A fitted model's guesses for real and hypothetical materials (not simulated directly).

Calculations on the Al$_{x}$Ga$_{1-x}$P (x = 0.75)/Al$_{0.25}$Ga$_{0.75}$As$_{0.625}$Sb$_{0.375}$ interface on GaAs(001) with ML-HSE06 with spin–orbit coupling (remark: this method failed a lab check) yield a conduction band discontinuity ΔE$_{c}$ (positive if higher in the second layer) of 0.52 eV. With ML-HSE06 with spin–orbit coupling, we obtain for the In$_{x}$Ga$_{1-x}$Sb (x = 0.1875)/In$_{0.25}$Al$_{0.625}$Ga$_{0.125}$Sb interface on In$_{0.125}$Ga$_{0.875}$Sb(110) (remark: this method failed a lab check) a conduction band discontinuity ΔE$_{c}$ (positive if higher in the second layer) of 0.57 eV. With ML-HSE06 with spin–orbit coupling, we obtain for the In$_{x}$Al$_{1-x}$As (x = 0.1875)/Al$_{x}$Ga$_{1-x}$As (x = 0.8125) interface on GaAs(001) (remark: this method failed a lab check) a conduction band discontinuity ΔE$_{c}$ (positive if higher in the second layer) of 0.05 eV. Calculations on the AlAs$_{1-x}$P$_{x}$ (x = 0.125)/Ge interface on Si$_{0.5}$Ge$_{0.5}$(001) with ML-HSE06 with spin–orbit coupling (remark: this method failed a lab check) yield a conduction band discontinuity ΔE$_{c}$ (positive if higher in the second layer) of 0.22 eV. Calculations on the In$_{0.5}$Al$_{0.1875}$Ga$_{0.3125}$As/Hg$_{0.125}$Zn$_{0.5625}$Cd$_{0.1875}$Mg$_{0.125}$Se interface on InP(001) with ML-HSE06 with spin–orbit coupling (remark: this method failed a lab check) yield a conduction band discontinuity ΔE$_{c}$ (positive if higher in the second layer) of 0.07 eV. Calculations on MgS0.125Se0.875/GaAs on GaAs(001) with ML-HSE06 with spin–orbit coupling (remark: this method failed a lab check) yield a conduction band discontinuity ΔE$_{c}$ (positive if higher in the second layer) of -0.41 eV. Calculations on the GaSb/In$_{x}$Al$_{1-x}$As (x = 0.0625) interface on InAs(001) with ML-HSE06 with spin–orbit coupling (remark: this method failed a lab check) yield a conduction band discontinuity ΔE$_{c}$ (positive if higher in the second layer) of -0.14 eV. With ML-HSE06 with spin–orbit coupling, we obtain for In0.125Al0.6875Ga0.1875As0.875P0.125/In0.375Al0.625As on GaAs(001) (remark: this method failed a lab check) a conduction band discontinuity ΔE$_{c}$ (positive if higher in the second layer) of 0.00 eV. Calculations on the AlAs$_{1-x}$Sb$_{x}$ (x = 0.5)/In$_{0.3125}$Al$_{0.6875}$As$_{0.875}$Sb$_{0.125}$ interface on InP(001) with ML-HSE06 with spin–orbit coupling (remark: this method failed a lab check) yield a conduction band discontinuity ΔE$_{c}$ (positive if higher in the second layer) of -0.15 eV. With ML-HSE06 with spin–orbit coupling, we obtain for the In$_{x}$Al$_{1-x}$As (x = 0.1875)/MgS$_{1-x}$Te$_{x}$ (x = 0.25) interface on GaAs(110) (remark: this method failed a lab check) a conduction band discontinuity ΔE$_{c}$ (positive if higher in the second layer) of 0.19 eV. With ML-HSE06 with spin–orbit coupling, we obtain for Si0.125Ge0.875/GaP on GaAs0.125P0.875(001) (remark: this method failed a lab check) a conduction band discontinuity ΔE$_{c}$ (positive if higher in the second layer) of 0.18 eV. Calculations on the InAs$_{1-x}$P$_{x}$ (x = 0.875)/In$_{0.125}$Al$_{0.875}$P$_{0.5625}$Sb$_{0.4375}$ interface on InP(001) with ML-HSE06 with spin–orbit coupling (remark: this method failed a lab check) yield a conduction band discontinuity ΔE$_{c}$ (positive if higher in the second layer) of 0.44 eV. Calculations on In0.5625Ga0.4375As/GaP0.6875Sb0.3125 on GaAs(001) with ML-HSE06 with spin–orbit coupling (remark: this method failed a lab check) yield a conduction band discontinuity ΔE$_{c}$ (positive if higher in the second layer) of 0.74 eV. Calculations on GaSb/Al0.375Ga0.625Sb on InAs(110) with ML-HSE06 with spin–orbit coupling (remark: this method failed a lab check) yield a conduction band discontinuity ΔE$_{c}$ (positive if higher in the second layer) of 0.24 eV. With ML-HSE06 with spin–orbit coupling, we obtain for the In$_{x}$Al$_{1-x}$As (x = 0.4375)/In$_{0.25}$Ga$_{0.75}$As$_{0.8125}$Sb$_{0.1875}$ interface on GaSb(001) (remark: this method failed a lab check) a conduction band discontinuity ΔE$_{c}$ (positive if higher in the second layer) of -0.51 eV. Calculations on the AlAs$_{1-x}$Sb$_{x}$ (x = 0.5)/Cd$_{x}$Mg$_{1-x}$S (x = 0.3125) interface on Al$_{0.375}$Ga$_{0.625}$As(001) with ML-HSE06 with spin–orbit coupling (remark: this method failed a lab check) yield a conduction band discontinuity ΔE$_{c}$ (positive if higher in the second layer) of -0.14 eV. With ML-HSE06 with spin–orbit coupling, we obtain for the In$_{0.125}$Al$_{0.875}$As$_{0.9375}$Sb$_{0.0625}$/AlP interface on GaSb(001) (remark: this method failed a lab check) a conduction band discontinuity ΔE$_{c}$ (positive if higher in the second layer) of -0.38 eV. With ML-HSE06 with spin–orbit coupling, we obtain for the In$_{0.6875}$Ga$_{0.3125}$As$_{0.875}$Sb$_{0.125}$/Al$_{0.625}$Ga$_{0.375}$As$_{0.25}$Sb$_{0.75}$ interface on AlSb(001) (remark: this method failed a lab check) a conduction band discontinuity ΔE$_{c}$ (positive if higher in the second layer) of 1.20 eV. With ML-HSE06 with spin–orbit coupling, we obtain for the In$_{x}$Ga$_{1-x}$As (x = 0.8125)/InAs$_{1-x}$P$_{x}$ (x = 0.375) interface on GaAs(001) (remark: this method failed a lab check) a conduction band discontinuity ΔE$_{c}$ (positive if higher in the second layer) of 0.13 eV. Calculations on the In$_{x}$Al$_{1-x}$As (x = 0.4375)/In$_{0.4375}$Al$_{0.375}$Ga$_{0.1875}$P interface on Al$_{0.125}$Ga$_{0.875}$As$_{0.75}$Sb$_{0.25}$(001) with ML-HSE06 with spin–orbit coupling (remark: this method failed a lab check) yield a conduction band discontinuity ΔE$_{c}$ (positive if higher in the second layer) of -0.04 eV. Calculations on the In$_{x}$Al$_{1-x}$As (x = 0.3125)/InP interface on AlAs$_{0.375}$Sb$_{0.625}$(001) with ML-HSE06 with spin–orbit coupling (remark: this method failed a lab check) yield a conduction band discontinuity ΔE$_{c}$ (positive if higher in the second layer) of -0.45 eV. Calculations on the Si$_{0.625}$Ge$_{0.34375}$Sn$_{0.03125}$/Cd$_{x}$Mg$_{1-x}$S (x = 0.375) interface on GaAs(001) with ML-HSE06 with spin–orbit coupling (remark: this method failed a lab check) yield a conduction band discontinuity ΔE$_{c}$ (positive if higher in the second layer) of 0.16 eV. Calculations on the In$_{0.3125}$Al$_{0.625}$Ga$_{0.0625}$As$_{0.625}$P$_{0.375}$/AlAs$_{0.8125}$P$_{0.125}$Sb$_{0.0625}$ interface on GaAs(110) with ML-HSE06 with spin–orbit coupling (remark: this method failed a lab check) yield a conduction band discontinuity ΔE$_{c}$ (positive if higher in the second layer) of -0.10 eV. With ML-HSE06 with spin–orbit coupling, we obtain for Al0.75Ga0.25As/In0.3125Ga0.6875As0.625P0.375 on Al0.625Ga0.375As(001) (remark: this method failed a lab check) a conduction band discontinuity ΔE$_{c}$ (positive if higher in the second layer) of -0.34 eV. With ML-HSE06 with spin–orbit coupling, we obtain for GaAs0.625Sb0.375/In0.0625Al0.9375As0.125P0.875 on InP(001) (remark: this method failed a lab check) a conduction band discontinuity ΔE$_{c}$ (positive if higher in the second layer) of -0.05 eV. With ML-HSE06 with spin–orbit coupling, we obtain for the In$_{0.125}$Al$_{0.25}$Ga$_{0.625}$P$_{0.125}$Sb$_{0.875}$/In$_{0.6875}$Ga$_{0.3125}$As$_{0.4375}$Sb$_{0.5625}$ interface on AlAs$_{0.125}$Sb$_{0.875}$(001) (remark: this method failed a lab check) a conduction band discontinuity ΔE$_{c}$ (positive if higher in the second layer) of -0.67 eV. With ML-HSE06 with spin–orbit coupling, we obtain for the In$_{0.25}$Ga$_{0.75}$As$_{0.625}$P$_{0.375}$/MgS$_{1-x}$Te$_{x}$ (x = 0.125) interface on GaAs(001) (remark: this method failed a lab check) a conduction band discontinuity ΔE$_{c}$ (positive if higher in the second layer) of 0.55 eV. With ML-HSE06 with spin–orbit coupling, we obtain for the AlP/GaAs$_{1-x}$Sb$_{x}$ (x = 0.5625) interface on GaAs(001) (remark: this method failed a lab check) a conduction band discontinuity ΔE$_{c}$ (positive if higher in the second layer) of 0.52 eV. Calculations on the In$_{x}$Al$_{1-x}$As (x = 0.875)/Hg$_{x}$Zn$_{1-x}$Te (x = 0.25) interface on CdTe(110) with ML-HSE06 with spin–orbit coupling (remark: this method failed a lab check) yield a conduction band discontinuity ΔE$_{c}$ (positive if higher in the second layer) of 1.00 eV. Calculations on In0.375Ga0.625As/GaAs0.5P0.5 on In0.125Al0.875As(001) with ML-HSE06 with spin–orbit coupling (remark: this method failed a lab check) yield a conduction band discontinuity ΔE$_{c}$ (positive if higher in the second layer) of 0.57 eV. With ML-HSE06 with spin–orbit coupling, we obtain for the In$_{x}$Al$_{1-x}$As (x = 0.4375)/In$_{x}$Al$_{1-x}$P (x = 0.5) interface on InP(001) (remark: this method failed a lab check) a conduction band discontinuity ΔE$_{c}$ (positive if higher in the second layer) of 0.00 eV. Calculations on GaAs0.0625Sb0.9375/GaAs on GaSb(001) with ML-HSE06 with spin–orbit coupling (remark: this method failed a lab check) yield a conduction band discontinuity ΔE$_{c}$ (positive if higher in the second layer) of -0.60 eV.